| crystal | symmetry | system | theory | remark | result |
|---|---|---|---|---|---|
| triclinic Sc(SeS3)F | P-1 | - | ML-HSE | - | ε_inf 5.25 |
| tetragonal Ca2MgCrN4(112) surface | I-4 | from the bulk band edges | ML-HSE | - | ionization potential (IP) 4.43 eV |
| V2N | P42/mnm | N migration by the vacancy mechanism, path: the easiest | ML-r²SCAN on a learned potential's paths | - | migration energy ΔEm 2.81 eV |
| crystalline PtTa on amorphous ZrO2 with 4.5 O/nm² between them | - | - | ML-r²SCAN | a learned potential made the glass; this method failed a lab check | effective work function (EWF) 4.35 eV |
| monoclinic Sr3Nb10Si2O28 | Pc | neutral oxygen vacancy defect, O-rich conditions | ML-r²SCAN | - | energy of formation 5.51 eV |
| trigonal Mg10Ti7Ag8RhAu7 | P3m1 | - | ML-r²SCAN | - | formation energy -0.35 eV/atom |
| monoclinic ZnTiSiO5 | Cc | - | ML-r²SCAN | - | mean linear CTE at 300 K 4.9 ppm/°C |
| C (100) (Fd-3m) deposited on GaP (100) (F-43m) | - | - | ML-r²SCAN+rVV10 with HSE06 band edges | - | Ev(film) - Ev(substrate) -0.15 eV |
| a-La0.6Sm0.4O1.3/GaSb gate stack | - | - | ML-r²SCAN with hybrid band edges | a learned potential made the glass; this method failed a lab check; 4f levels left out | conduction-band offset ΔEc (insulator relative to the semiconductor) 2.05 eV |
| rhombohedral CuBeTiNbO6 | R-3 | - | ML-r²SCAN+U | - | estimated VBM–CBM gap 1.31 eV |
| orthorhombic LaTa3O9 | Cmcm | T = 300 K | ML-r²SCAN | - | isotopically pure κph 3.3 W/mK |
| GaGeMoO6 | P42nm | - | ML-r²SCAN+U | - | modulus of rigidity (G) 129 GPa |
| ScTaO4 (010) (P2/c) covered by ScPt (110) (Pm-3m) | - | - | ML-r²SCAN+rVV10 | this method failed a lab check | ideal work of separation 1.52 J/m² |
| monoclinic lanthanum orthotantalate | P2_1/c | zirconium-for-lanthanum substitution, in the growth limit that most favours this defect | ML-r²SCAN with HSE06 band edges | further charges may be stable | defect formation energy at mid-gap -0.51 eV |
| glassy gallium-germanium-arsenic-sulfur (9 at.% Ga, 5 at.% Ge, 36 at.% As and 50 at.% S) | - | - | ML-HSE | a learned potential made the glass | estimated gap without tail states 2.34 eV |
| amorphous Sb13Te79S8 | - | - | ML-r²SCAN+rVV10 | a learned potential made the glass | gravimetric density 5.63 g/cc |
| Ta/ZnO (000-1) Schottky contact | - | - | ML-r²SCAN with HSE06 band edges | this method failed a lab check | Ec − EF at the interface 0.03 eV |
| tetragonal magnesium germanium nitride(102) surface | I-42d | from the bulk band edges | ML-HSE | - | ionization potential (IP) 6.37 eV |
| orthorhombic Pd4SiSb(001) surface | Pnma | - | ML-r²SCAN | - | electron work function 4.62 eV |
| crystalline Ru3Pb on amorphous HfO2 | - | - | ML-r²SCAN | a learned potential made the glass | ideal work of separation with unrelaxed surfaces 0.91 J/m² |
| orthorhombic SnBrF | P2_12_12_1 | - | ML-r²SCAN | - | formation energy -1.63 eV/atom |
| NiFeInO4 | R3m | (0001) surface | an ML model of the study of adsorption in HSE06 (starting from r²SCAN's structures) | - | E_ads of H2O (HSE06) -1.05 eV |
| orthorhombic Na8SrNd3CuTe4O | Pmmm | - | ML-r²SCAN | - | modulus of rigidity (G) 17.3 GPa |
| Ag2FeSnS4 | I-4 | (110) surface | ML-r²SCAN+rVV10 | - | surface formation energy 0.67 J/m² |